Predictions of a model fitted to DFT (not first-principles results).

Calculations on Ba<sub>3</sub>La<sub>2</sub>MoO<sub>9</sub> in P-3m1 with ML-DFT-r2SCAN yield an ion-clamped dielectric constant (r²SCAN) of 4.55.
With ML-DFT-r2SCAN, we obtain for Rb2ZnSnSe4 in I-42m an ion-clamped dielectric constant (r²SCAN) of 5.04.